Estimates for ideal, clean interfaces

1. orthorhombic perovskite SrRuO₃(100)/cubic CsCl(110) interface: surrogate r2SCAN+rVV10 (remark: this method failed a lab check: work of separation) ideal work of separation 0.88 J m-2
2. Fd-3m LaNi2(100) on Cmcm Ca3VN3(100): surrogate r2SCAN+rVV10 (remark: this method failed a lab check: work of separation) ideal work of separation 1.53 J m-2
3. cubic TmAu(110)/tetragonal Ta₃B₂(100) interface: surrogate r2SCAN+rVV10 ideal work of separation 3.2 J m-2
4. orthorhombic ZrGe₂(010)/body-centered cubic K(111) interface: surrogate r2SCAN+rVV10 ideal work of separation 1.24 J m-2
5. hexagonal WB₂(101̄2)/tetragonal PdHg(101) interface: surrogate r2SCAN+rVV10 ideal work of separation 2.63 J m-2
6. Tl(0001)/Al-terminated Ti₂AlN(0001) stack: surrogate r2SCAN+rVV10 (remark: this method has passed no lab check, and failed one on pairs that react) ideal work of separation 1.19 J m-2
7. R-3 CaSnO3(0001) on P63/mmc InSe(0001): surrogate r2SCAN+rVV10 ideal work of separation 0.38 J m-2
8. tetragonal TiSb₂(101)/cubic HfN(100) interface: surrogate r2SCAN+rVV10 ideal work of separation 1.81 J m-2
9. tetragonal TiAl(110)/α-Ga(111) interface: surrogate r2SCAN+rVV10 ideal work of separation 2.47 J m-2
10. cubic FeCo(110)/full-Heusler Co₂FeAl(100) interface: surrogate r2SCAN+rVV10 ideal work of separation 4.41 J m-2
11. monoclinic CoGe(110)/orthorhombic ScSi(010) interface: surrogate r2SCAN+rVV10 ideal work of separation 2.83 J m-2
12. trigonal Li₂ZrF₆(101̄0)/tetragonal AuI(001) interface: surrogate r2SCAN+rVV10 ideal work of separation 0.17 J m-2